ML estimates for possibly hypothetical materials (not first-principles results)

- amorphous Sn38Ge29Al17Rh16 oxide: ML-r²SCAN with HSE06's shift (remark: a learned potential made the glass; this method failed a lab check) predicted optical gap E_opt from Tauc extrapolation 3.08 eV